Learned estimates of DFT results for real and hypothetical materials (not calculations)

formula  functional  remark  estimated Tauc gap [eV]
amorphous Si38Al33Ta29 oxide  ML-r2SCAN with HSE06's shift  a learned potential made the glass; this method failed a lab check  5.1
amorphous germanium hafnium oxide (Hf/(Ge+Hf) = 0.16)  ML-r2SCAN with HSE06's shift  a learned potential made the glass; this method failed a lab check  4.9